Machine-learning estimates, not calculations

formula  functional  work of separation [J/m²]
cubic Laves phase YRh$_2$(100) on rhombohedral Bi(0001)  surrogate r2SCAN+rVV10  2.1
rhombohedral Ga$_2$O$_3$(01$\bar{1}$2) on rhombohedral ZnPtF$_6$(01$\bar{1}$2)  surrogate r2SCAN+rVV10  0.8